* YB12 contact on GaSb (110): ML-r²SCAN interface energy per unit area 1.45 J/m2
* TaV2 contact on β-Ga2O3 (-201): ML-r²SCAN interface energy per unit area -1.90 J/m2
* WC on ZnO(0001): ML-r²SCAN interface energy per unit area -0.08 J/m2
* NiGe contact on InAlP2 (110): ML-r²SCAN interface energy per unit area 1.05 J/m2